Hg2SrRhO6 (Fm-3m, cubic) by ML-r2SCAN shifted to the HSE06 gap => onset of direct absorption at 1 per μm 1.38 eV
PdNbF6 (I4/mmm) by ML-r2SCAN shifted to the HSE06 gap => onset of direct absorption at 1 per μm 3.15 eV
Si9NiSn3Ge3Te4Se12 (P-1, triclinic) by ML-r2SCAN+rVV10 shifted to the HSE06 gap => onset of direct absorption at 1 per μm 1.42 eV
BaAgSmSe3 (Cmcm, orthorhombic) by ML-r2SCAN+rVV10 shifted to the HSE06 gap => onset of direct absorption at 1 per μm 2.63 eV
KBaTiNbO6 (R3m, rhombohedral) by ML-r2SCAN shifted to the HSE06 gap => onset of direct absorption at 1 per μm 3.99 eV
GdAg2InO4 (P-3m1) by ML-r2SCAN shifted to the HSE06 gap => onset of direct absorption at 1 per μm 3.29 eV
NaBaYH6 (P3, trigonal) by ML-r2SCAN shifted to the HSE06 gap => onset of direct absorption at 1 per μm 4.36 eV
K6HgGe2O8 (P-1, triclinic) by ML-r2SCAN shifted to the HSE06 gap => onset of direct absorption at 1 per μm 4.03 eV